Crystal & Functional & Remark & Estimated Eg (Tauc) [eV] \\
\hline
a-SnO2-ZnO-TiO2-Ga2O3 (molar ratio 43.5:39.4:13.5:3.6) & ML-r²SCAN with HSE06's shift & a learned potential made the glass; this method failed a lab check & 2.90 \\
a-Ta2O5-SrO (molar ratio 60:40) & ML-r²SCAN with HSE06's shift & a learned potential made the glass; this method failed a lab check & 4.81 \\